A fitted model's guesses for known or invented materials (not simulated directly)

When CCdZr2 (P63/mmc) is calculated with ML-DFT-PBEsol, the bulk modulus B is 113 GPa.
When amorphous Si41Sc35Ti24 oxide is calculated with an ML model of a learned potential, the density (d) is 3.14 g/cm³.
When the point defect La_Sr in strontium monoselenide (Fm-3m) is calculated with ML-r²SCAN+rVV10 with HSE06 band edges (remark: further charges may be stable), the E(+/0) - E_VBM is 3.00 eV.
When Co6NiSr (Pm-3) is calculated with ML-DFT (r2SCAN), the ΔE_f is 0.18 eV/atom.
When crystalline Nb3MoN4/ZrO2, with 2 O/nm² at the interface is calculated with ML-DFT (r2SCAN) (remark: a learned potential made the glass; this method failed a lab check), the effective metal work function is 4.18 eV.
When Er2ZnS4 (Pc) is calculated with ML-DFT (r2SCAN) (remark: without LO-TO splitting), the highest Γ-point phonon frequency is 358 cm-1.
When Ga diffusing interstitially in ordered GaSb0.5As0.5 (P-4m2) (ion charge: 3, path: the easiest) is calculated with ML-r²SCAN+rVV10 on a learned potential's paths, the E_m is 0.59 eV.
When the Pd2Si (11-21) (P-62m)/SnWO4 (110) (Pnna) interface is calculated with ML-r²SCAN+rVV10 (remark: this method failed a lab check), the separation work is 0.87 J/m².
We ran ML-r²SCAN+rVV10 with HSE06 band edges on a film of Ti3Al (10-10) (P63/mmc) on Y2MoO6 (110) (C2/c) (remark: this method failed a lab check) and found that its Schottky barrier height for electrons is 0.32 eV.
When Co8Hf3O24Sn3 (P-1) is calculated with ML-hybrid DFT (HSE06), the high-frequency dielectric constant is 5.23.
When Cl6FrPoRb (P-31c) is calculated with ML-r²SCAN+rVV10, the ΔE_f is -1.61 eV/atom.
We ran ML-r²SCAN+rVV10 on Ga (010) bonded to SrO-terminated SrTiO3 (001) (remark: this method failed a lab check) and found that its ideal work of separation (W_sep) is 0.83 J/m².
We ran ML-r²SCAN and HSE06 on Ga3O6V (Cm) and found that its static relative permittivity is 13.3.
When the (10-10) surface of La2Ta3Nb3Ge6B12 (P6/mmm) is calculated with ML-DFT (r2SCAN), the work function φ is 3.95 eV.
We ran ML-DFT (r2SCAN) on crystalline Hf3Ni/ZrO2 (remark: a learned potential made the glass; this method failed a lab check) and found that its effective metal work function is 3.60 eV.
When rhodium monogermanide(101) surface (Pnma) is calculated with ML-RPBE, the energy of hydrogen adsorption with the revised Perdew–Burke–Ernzerhof (RPBE) functional is -0.15 eV.
We ran ML-r²SCAN+rVV10 on the Y3Ge5 (011) (Fdd2)/InGaSb2 (001) (P-4m2) [zincblende (100)] interface (remark: this method failed a lab check) and found that its separation work is 1.13 J/m².
When Al3Sc (111) bonded to TaC (110) is calculated with ML-r²SCAN+rVV10 (remark: this method failed a lab check), the ideal work of separation (W_sep) is 3.75 J/m².
We ran ML-HSE06 + SOC on In0.3125Ga0.6875As0.3125Sb0.6875/AlAs0.3125Sb0.6875 on GaSb(001) (remark: this method failed a lab check) and found that its CBO (AlAs0.3125Sb0.6875 relative to In0.3125Ga0.6875As0.3125Sb0.6875) is 0.66 eV.
When amorphous Mg-Te-Sr-Al-O (cation ratio Mg:Te:Sr:Al = 43:28:17:12) is calculated with ML-DFT (r2SCAN) (remark: a learned potential made the glass), the formation energy is -2.51 eV/atom.
We ran ML-DFT (r2SCAN) on amorphous Si70Ta16Y14 oxynitride with 26% N (remark: a learned potential made the glass) and found that its predicted bandgap with tail states is 2.87 eV.
When Fr2TaBr2Cl4 (Fm-3m) is calculated with ML-r²SCAN+rVV10 and HSE06, the high-frequency dielectric constant is 3.21.
When C3H10N2O3 (P21/c) is calculated with ML-r²SCAN+rVV10, the hole eff. mass is 9.3 mₑ.
We ran ML-DFT (r2SCAN) on an isolated Si solute atom in fcc copper and found that its enthalpy of dissolution of the solute from its elemental form is -0.22 eV.